Estimates, from a fitted model

# ML-estimated electron effective mass [m_e]; ML-estimated band-gap energy [electronvolts]; ML-estimated bulk modulus B [GPa]; ML-estimated shear modulus [GPa]; ML-estimated ε_0
Bi1 F1 Te1 | 0.227 0.70 35.5 13.3 44.0
zirconium selenide Zr2Se5 | 0.483 1.0 39.5 22.5 16.9
rubidium lead chromium chloride Rb3Pb0.95Cr0.05Cl5 | 1.83 3.5 14.2 7.0 8.8
bismuth terbium iodide Bi0.6Tb0.4I | 0.331 0.9 21.4 9.5 15.4
AlSe | 0.52 2.3 30.1 18.1 8.4
Fe1.45In1.1Pb0.36Sn0.09O4 | 5.00 2.1 175 66 26.2
lead tin sulfide Pb0.83Sn0.17S | 0.141 0.76 46.7 26.5 170
sodium zinc tin telluride Na4Zn3SnTe7 | 0.430 1.3 23.2 10.5 11.8
cesium strontium iodide CsSr3I7 | 0.56 5.0 14.4 7.2 7.4
AgGa5S8 | 0.262 2.9 48.5 23.4 8.8
Ca3FeInO6 | 5.7 2.4 141 66 14.8
indium aluminum zinc oxide InAlZnO4 [R-3m] | 0.300 3.9 181 76 9.5
chromium lead selenide Cr2PbSe4 | 0.73 0.66 61 27.0 24.3
FeInZn3O6 | 1.22 2.4 171 58 12.1
sodium cerium yttrium antimonide Na9Ce3YSb7 | 1.90 0.74 33.1 19.8 19.6
barium strontium nitride Ba0.8Sr0.2N6 | 1.48 4.6 37.7 14.5 7.0
sodium lanthanum zinc phosphide NaLa3Zn13P12 | 0.445 0.73 70 38.3 22.7